Properties predicted by machine learning for known or invented materials

ML-DFT (r2SCAN) predicts that orthorhombic Ba$_3$As$_2$O$_3$S$_4$ [Pbca, no. 61] (at 300 K) has a heat capacity weighted anharmonic linewidth percent of frequency of 3.72.
ML-DFT (r2SCAN) predicts that cubic Ca$_3$P$_2$ [Ia$\bar{3}$, no. 206] (at 300 K) has a heat capacity weighted anharmonic linewidth percent of frequency of 1.29.